Every entry in this file is a machine-learned estimate of what the listed functional would return, not a calculated or measured result. Some random noise has been added.

For the minimum segregation energy (interface minus semiconductor interior, at the most favourable site) of the Ta_i defect at the buried interface of TaIr3-covered Si(110) (remark: an idealized interface), ML-predicted r2SCAN yields -2.5 eV.
We consider interstitial S where Gd meets SiGe(110) (remark: an idealized interface), for which the ML-predicted r2SCAN interfacial segregation energy is -6.40 eV.
For one N atom in an interstitial position held at the C2V cluster in Ge (Fd-3m) (remark: all defects neutral), the interstitial-to-cluster binding energy at the ML-predicted HSE06 level of theory is about 3.9 eV.
Evaluating the cumulative binding energy for a vacancy decorated with one Te and one Ga on adjacent substitutional sites in silicon (remark: all defects neutral) with ML-predicted HSE06 gives about 4.2 eV.
Using ML-predicted HSE06, we find that the interstitial detachment energy (cost of moving the added interstitial far from the cluster, all species neutral) for one Pd atom in an interstitial position added to a vacant site bordered by two Bi in substitutional positions in Ge is 1.6 eV.
For B-type pentoxide-type Nb2O5(111) covered first with an amount of Cl equivalent to 0.54 ML and then with Ta(110) (remark: this method failed a lab check: a work of adhesion's change between two substrates), the ML-predicted r2SCAN+rVV10 work of separation (relaxed, with the impurity staying on whichever surface gives the lower energy) is 0.60 J/m2.
According to ML-predicted HSE06, the complex binding energy (sum of the two neutral formation energies minus that of the neutral pair) for the first-neighbour pair formed by substitutional As on the O site and interstitial Pd in wurtzite BeO equals 6.76 eV.
Applied to the Al interstitial at the boundary between Si(111) and a film of NbGe2 (remark: an idealized interface), ML-predicted r2SCAN gives the dopant segregation energy (best interface site relative to the semiconductor interior, negative if the interface is preferred) as about -2.4 eV.
Entry for lithium niobate-type LiTaO3(10-10) coated with V(110), with 6.4 Cr atoms per square nanometre at the boundary (remark: this method failed a lab check: a work of adhesion's change between two substrates): ML-predicted r2SCAN+rVV10 work of separation (relaxed separated slabs minus the joined interface, per unit area, with the impurity on its preferred side) = 1.99 J/m².
We consider a single Nb interstitial and Sn at a site normally held by Ge side by side in Ge, for which the ML-predicted HSE06 defect binding energy (pair and separate parts all uncharged, positive means bound) is 0.4 eV.
[ML-predicted r2SCAN] The dopant segregation energy (positive if the dopant prefers the semiconductor interior to every interface site) for Mn5Ge3 on SiGe(110) with an interstitial Au atom at the interface (remark: an idealized interface) is -3.2 eV.
The ML-predicted HSE06 result for the binding energy (cost of moving the two defects far apart, all species neutral) of the nearest-neighbour configuration of an interstitial Zn atom and Y at a site normally held by Si in Si is 2.6 eV.
System: the CuZn(110)/Ni2B(101) (CuAl2 structure) interface after the addition of H at a coverage of 0.44 ML (remark: this method has passed no lab check, and failed one on pairs that react); functional: ML-predicted r2SCAN+rVV10; relaxed interfacial work of separation: 2.6 J/m2.
Density functional theory with ML-predicted HSE06 puts the defect-pair binding energy for interstitial H and an extra Co atom between lattice sites side by side in rutile SnO2 (remark: all defects neutral) at about 0.1 eV.
ML-predicted HSE06 | the 1NN complex of one Zr atom in an interstitial position with interstitial Nb in SiGe, ordered as zinc blende (the real alloy is random) | neutral-pair binding energy (positive when the pair is more stable than its separate neutral parts) | about 1.1 eV
Note on Y(0001) deposited over 1.8 atoms/nm² of S on polar orthorhombic hafnia-type HfO2(210) (remark: this method failed a lab check: a work of adhesion's change between two substrates): impurity-modified work of separation with ML-predicted r2SCAN+rVV10 is about 2.3 J/m2.
The table lists the ML-predicted HSE06 incremental binding energy (separate cluster and interstitial minus the combined complex, all neutral) for an extra B atom between lattice sites bound to a vacant site bordered by four N in substitutional positions in silicon as 3.5 eV.
The ML-predicted HSE06 prediction for the binding energy (drop in energy from two distant neutral defects to one neutral pair) of the first-neighbour pair formed by a single Zr interstitial and one Ti atom in an interstitial position in Cu2O (Pn-3m) is about 0.72 eV.
